Surrogate-model predictions

With surrogate r2SCAN+rVV10, we obtain for Zr3Al3C5(0001) on top of FeNi3(111) an interfacial work of separation of 3.53 J/m2.
With surrogate r2SCAN+rVV10, we obtain for MoN(10-10) on top of AgIn5Se8(001) (remark: this method failed a lab check: work of separation) an interfacial work of separation of 0.79 J/m2.
With surrogate r2SCAN+rVV10, we obtain for Cr2O3(0001) on top of tetragonal HfO2(001) an interfacial work of separation of 1.22 J/m2.
With surrogate r2SCAN+rVV10, we obtain for Pm-3m HfRu(110) on P-31c Ti3O(10-10) an interfacial work of separation of 3.65 J/m2.
With surrogate r2SCAN+rVV10, we obtain for MoC(10-10) on top of ZrCoBi(100) (remark: this method failed a lab check: work of separation) an interfacial work of separation of 3.48 J/m2.
With surrogate r2SCAN+rVV10, we obtain for Mo2C(101) on top of Ag(110) an interfacial work of separation of 2.57 J/m2.
With surrogate r2SCAN+rVV10, we obtain for Pbcn W2C(010) on Fdd2 PtF4(010) (remark: this method failed a lab check: work of separation) an interfacial work of separation of 5.07 J/m2.
With surrogate r2SCAN+rVV10, we obtain for Zr5Te4(100) on top of Cu2GeSe3(010) (remark: this method failed a lab check: work of separation) an interfacial work of separation of 1.13 J/m2.
With surrogate r2SCAN+rVV10, we obtain for ZrAl3(001) on top of HfN(100) an interfacial work of separation of 2.13 J/m2.
With surrogate r2SCAN+rVV10, we obtain for P63/mmc Dy(10-10) on Pnma Pt2Ge3(201) an interfacial work of separation of 3.16 J/m2.
Calculations on LaSb(100) on top of BP(110) with surrogate r2SCAN+rVV10 (remark: this method failed a lab check: work of separation) yield an interfacial work of separation of 1.25 J/m2.
Calculations on Sr(0001) on top of SnO(001) with surrogate r2SCAN+rVV10 (remark: this method failed a lab check: work of separation) yield an interfacial work of separation of 0.68 J/m2.
With surrogate r2SCAN+rVV10, we obtain for SrSn2As2(0001) on top of TbTe(100) an interfacial work of separation of 0.52 J/m2.
Calculations on VH2(110) on top of Ti(10-10) with surrogate r2SCAN+rVV10 yield an interfacial work of separation of 3.98 J/m2.
With surrogate r2SCAN+rVV10, we obtain for Y4C5(010) on top of TaB2(10-11) an interfacial work of separation of 2.38 J/m2.
Calculations on R-3m Bi4Se3(0001) on I4/mmm Gd2BiO2(001) with surrogate r2SCAN+rVV10 yield an interfacial work of separation of 2.1 J/m2.